Within ML-r2SCAN+rVV10 with HSE06 band edges, Fm-3m Al(111) on Fm-3m SrO(100) (remark: this method failed a lab check) is found to have an electron barrier of 1.0 eV. the yttrium nickel silicide Y3Ni2Si4 (space group No. 12) was studied in ML-r²SCAN, where its estimated band gap equals 0.0 eV. Within ML-r²SCAN, Si(111) covered by Zr5Ge3, with interfacial Li is found to have an interface energy of 0.4 J/m². tetragonal TiAlN2(001) [rock salt (100)] on top of monoclinic HfSe3(101) was studied in ML-r2SCAN+rVV10 with HSE06 band edges (remark: this method failed a lab check), where its electron barrier equals 0.6 eV.